Machine-learning estimates, not calculations

crystal & theory & remark & work of separation W_sep [J/m^2] \\
\hline
film of hexagonal Ta4AlC3(0001) on monoclinic BiS2(110) & ML-r2SCAN+rVV10 & this method failed a lab check: work of separation & 3.39 \\
Pnma Nb2C(100) on Pm-3n Cr3Si(100) & ML-r2SCAN+rVV10 & - & 4.9 \\
film of tetragonal Mo2N(101) on tetragonal YSi2(103) & ML-r2SCAN+rVV10 & - & 4.03 \\
film of cubic Pd(100) on hexagonal NiSb(0001) & ML-r2SCAN+rVV10 & - & 3.63 \\
film of hexagonal NbAu2(10-10) on cubic K2PtCl6(110) & ML-r2SCAN+rVV10 & this method failed a lab check: work of separation & 1.89 \\
Fm-3m ScSb(100) on P-6m2 WC(11-20) & ML-r2SCAN+rVV10 & - & 2.24 \\
Pm-3n Nb3Pt(100) on R-3m KLaO2(10-14) & ML-r2SCAN+rVV10 & this method failed a lab check: work of separation & 1.64 \\
film of orthorhombic YGe3(010) on cubic YB6(110) & ML-r2SCAN+rVV10 & - & 2.93 \\
film of cubic HoRh(100) on hexagonal Ru(10-10) & ML-r2SCAN+rVV10 & - & 4.51 \\
film of tetragonal TaMoN(001) on tetragonal ZrSiS(001) & ML-r2SCAN+rVV10 & - & 1.13 \\
Pm-3m KHgF3(110) on Fm-3m Li2Te(110) & ML-r2SCAN+rVV10 & - & 1.6 \\
Im-3m V(110) on P-3m1 La2O2S(01-11) & ML-r2SCAN+rVV10 & this method failed a lab check: work of separation & 1.86 \\
film of tetragonal Hf3Ge2(100) on orthorhombic PdSi(011) & ML-r2SCAN+rVV10 & - & 3.14 \\
P63/mmc NiAs(10-10) on R-3 ZnSnF6(01-12) & ML-r2SCAN+rVV10 & this method failed a lab check: work of separation & 0.33 \\
film of hexagonal SrAg5(0001) on orthorhombic Ge2ON2(110) & ML-r2SCAN+rVV10 & this method failed a lab check: work of separation & 2.44 \\
film of hexagonal WC(10-11) on trigonal Ag2F(01-11) & ML-r2SCAN+rVV10 & - & 2.65 \\